Approximate values from a learned model (not first-principles results)

Q: What does ML-HSE give for LiV3Rh4Sb4 (R-3m)?
A: The estimated smallest valence-to-conduction band separation at the same k-point is 1.12 eV.

Task: estimate the ML-r2SCAN+rVV10 result for Sn16H12FIO2Se (P-1).
Answer: estimated smallest valence-to-conduction band separation at the same k-point 1.19 eV

Q: What does ML-HSE give for La2Nb2O7I2 (P4_2/m)?
A: The estimated smallest valence-to-conduction band separation at the same k-point is 2.09 eV.

Task: estimate the ML-HSE result for NaHgI3 (Pnma).
Answer: estimated smallest valence-to-conduction band separation at the same k-point 2.77 eV

Task: estimate the ML-HSE result for La2SiO4Se (Pbcm).
Answer: estimated smallest valence-to-conduction band separation at the same k-point 3.79 eV

Task: estimate the ML-HSE result for SrPtBr6 (C2/c).
Answer: estimated smallest valence-to-conduction band separation at the same k-point 2.45 eV

Task: estimate the ML-HSE result for C20H15OPBr2 (P-1).
Answer: estimated smallest valence-to-conduction band separation at the same k-point 4.09 eV

Q: What does ML-r²SCAN give for BaLi5Ga3Si6As14 (C2/c)?
A: The estimated smallest valence-to-conduction band separation at the same k-point is 1.13 eV.

Task: estimate the ML-GW (G0W0@r2SCAN) result for Ba3Np2O4N3 (C2/c).
Answer: estimated smallest valence-to-conduction band separation at the same k-point 1.64 eV

Q: What does ML-r²SCAN give for NbSiN3 (C2/m)?
A: The estimated smallest valence-to-conduction band separation at the same k-point is 1.35 eV.

Q: What does ML-HSE give for Ca3AcSc3SiO11 (Imm2)?
A: The estimated smallest valence-to-conduction band separation at the same k-point is 5.51 eV.

Q: What does ML-r²SCAN give for KZnBP2O8 (C2/c)?
A: The estimated smallest valence-to-conduction band separation at the same k-point is 5.70 eV.

Q: What does ML-HSE give for Y4ScInTe6Se3 (Pmc2_1)?
A: The estimated smallest valence-to-conduction band separation at the same k-point is 1.41 eV.

Task: estimate the ML-HSE06+D3 result for Cu2CdGeS4 (Pmn2_1).
Answer: estimated smallest valence-to-conduction band separation at the same k-point 1.76 eV

Q: What does ML-HSE give for C4H8FN5 (P-1)?
A: The estimated smallest valence-to-conduction band separation at the same k-point is 5.00 eV.

Q: What does ML-HSE give for Cs2RuNbO6 (Fm-3m)?
A: The estimated smallest valence-to-conduction band separation at the same k-point is 1.78 eV.

Q: What does ML-HSE give for K2MgSiTe4 (I-42m)?
A: The estimated smallest valence-to-conduction band separation at the same k-point is 2.08 eV.

Q: What does ML-HSE give for GdMnIrO6 (P312)?
A: The estimated smallest valence-to-conduction band separation at the same k-point is 1.46 eV.

Task: estimate the ML-HSE result for Ba3In2WO9 (P63mc).
Answer: estimated smallest valence-to-conduction band separation at the same k-point 4.23 eV

Q: What does ML-r²SCAN give for Sr2SiSe4 (Ama2)?
A: The estimated smallest valence-to-conduction band separation at the same k-point is 2.94 eV.

Task: estimate the ML-HSE result for NaGd(CN2)2 (P2_1/m).
Answer: estimated smallest valence-to-conduction band separation at the same k-point 4.60 eV

Q: What does ML-HSE give for ErCrO4(OH) (P21/c) (remark: 4f levels left out)?
A: The estimated smallest valence-to-conduction band separation at the same k-point is 3.94 eV.

Q: What does ML-HSE give for NaLiPu4Tl6S12 (P-1)?
A: The estimated smallest valence-to-conduction band separation at the same k-point is 1.39 eV.

Q: What does ML-HSE give for Ba2YCrO6 (Fm-3m)?
A: The estimated smallest valence-to-conduction band separation at the same k-point is 1.41 eV.